Surrogate-model predictions

ML-r2SCAN+rVV10 gives a NbAs(001)/SrZrN2(10-14) stack (remark: this method failed a lab check: work of separation) a work of separation (WoS) of 3.6 J/m^2. ML-r2SCAN+rVV10 gives Os(0001)/α-MoB-structured MoB(112) (remark: this method has passed no lab check, and failed one on pairs that react) an interfacial cleavage energy of 5.3 J/m^2. ML-r2SCAN+rVV10 predicts that a Hf3Al3C5(0001)/Fe3O4(111) stack has a work of separation (WoS) of 2.8 J/m^2. ML-r2SCAN+rVV10 gives a Rb2HgO2(001)/RuSi(100) stack a work of separation (WoS) of 0.4 J/m^2. ML-r2SCAN+rVV10 predicts that Y(0001) on Hf-ended HfB2(0001) (aluminium diboride structure) (remark: this method has passed no lab check, and failed one on pairs that react) has an interfacial cleavage energy of 3.2 J/m^2. ML-r2SCAN+rVV10 predicts that a Ti2GaN(0001)/ZrSe2(0001) stack (remark: this method failed a lab check: work of separation) has a work of separation (WoS) of 2.2 J/m^2. ML-r2SCAN+rVV10 predicts that a V6Si5(010)/ThN(100) stack has a work of separation (WoS) of 2.4 J/m^2. ML-r2SCAN+rVV10 gives Fm-3m LaMg3(111) on Im-3m K(110) a work of separation (WoS) of 0.6 J/m^2. ML-r2SCAN+rVV10 predicts that Os(0001)/antifluorite-structured Na2O(111) (remark: this method failed a lab check: a work of adhesion's change between two substrates) has an interfacial cleavage energy of 0.7 J/m^2. ML-r2SCAN+rVV10 predicts that P63/mmc Zr3Al3C5(0001) on P42/mnm TaO2(110) has a work of separation (WoS) of 2.3 J/m^2. ML-r2SCAN+rVV10 predicts that Pm-3m TiRe(100) on Fm-3m TbTe(100) has a work of separation (WoS) of 2.7 J/m^2. ML-r2SCAN+rVV10 predicts that Al3Sc(111) on NiGe(111) (MnP structure) (remark: this method has passed no lab check, and failed one on pairs that react) has an interfacial cleavage energy of 2.4 J/m^2. ML-r2SCAN+rVV10 predicts that a Ti2GaC(0001)/TaRu(110) stack has a work of separation (WoS) of 5.2 J/m^2. ML-r2SCAN+rVV10 predicts that a PtSn(10-10)/RbSmSe2(10-11) stack (remark: this method failed a lab check: work of separation) has a work of separation (WoS) of 0.6 J/m^2. ML-r2SCAN+rVV10 gives a VB2(10-12)/Cu3Au(100) stack a work of separation (WoS) of 3.9 J/m^2. ML-r2SCAN+rVV10 predicts that Pnnm CuSe2(010) on P63mc AlN(10-10) (remark: this method failed a lab check: work of separation) has a work of separation (WoS) of 1.2 J/m^2.